* Zr3As4 (R-3m, rhombohedral): ML-HSE06 predicted band gap 0.00 eV